Formula, Symmetry, Functional, Cohesive energy per atom [eV per atom]
Sr7Ta2O12, R32, ML-r²SCAN, 6.18
Ni26Pt5AuGe29Si2B, Pm, ML-r²SCAN, 4.68
Ba₂RuO₅(OH), "R3̄, rhombohedral", ML-r²SCAN, 4.96
HgZnIn₄Se₈, "Pbcm, orthorhombic", ML-r²SCAN+rVV10, 3.10
Lu₃O₄Cl, "C2, monoclinic", ML-r²SCAN, 6.85
Li2Zn2HfSeS4, Pbcm, ML-r²SCAN, 4.02
Ba₂Au₂InSn₃, "C2/m, monoclinic", ML-r²SCAN, 3.53
Ca₃P₄, "Fdd2, orthorhombic", ML-r²SCAN, 3.97
Ta₃ZrAs₄, "P3m1, trigonal", ML-r²SCAN, 5.90
La₈PdAl₃, "P6₃mc, hexagonal", ML-r²SCAN, 4.25
Zr₃AgRhPtGa₃, "P6̄, hexagonal", ML-r²SCAN, 5.19
BaSc₂As₂O, "P4/mmm, tetragonal", ML-r²SCAN+rVV10, 5.42
Pd₈Cd₂As, "Immm, orthorhombic", ML-r²SCAN, 3.77
Ti6Fe6P5N3, P4/mmm, ML-r²SCAN, 5.39
Sc₅Fe₁₂Co₃Rh₁₀, "P1, triclinic", ML-r²SCAN, 5.17
Cs₂Bi₂MnS₅, "Pnma, orthorhombic", ML-r²SCAN+rVV10, 3.54
Ag₂IrF₇, "C2/c, monoclinic", ML-r²SCAN, 3.42
Ba3IrGe2, Pnma, ML-r²SCAN, 4.11
MgZrPtAu, F-43m, ML-r²SCAN, 4.95
CaIn₂Se₄, "Pnna, orthorhombic", ML-r²SCAN+rVV10, 3.74
Ca₃In₂O, "Pbam, orthorhombic", ML-r²SCAN, 3.68
ScPdZn₂, "Cmcm, orthorhombic", ML-r²SCAN, 3.34
Ca₂PtNb₃Al₄, "P4̄m2, tetragonal", ML-r²SCAN, 4.72
Ti4Ge2Mo, R-3m, ML-r²SCAN, 5.05
Ca₄GaZn₂, "I4/mmm, tetragonal", ML-r²SCAN, 2.27
Y₃Ru₂Si₃, "P6̄2m, hexagonal", ML-r²SCAN, 5.60
Zn₂AuInTe₄, "Pc, monoclinic", ML-r²SCAN+rVV10, 2.82
Hf4Ni2Tl5, P2/m, ML-r²SCAN, 4.28
NaSbB, "P321, trigonal", ML-r²SCAN, 3.43
Ba₂Ca₃Bi₂As₆Au₄, "Immm, orthorhombic", ML-r²SCAN+rVV10, 3.73
SrNiSn, "P6̄m2, hexagonal", ML-r²SCAN, 3.64
CuSc₂Se₂F₄, "I4mm, tetragonal", ML-r²SCAN+rVV10, 5.22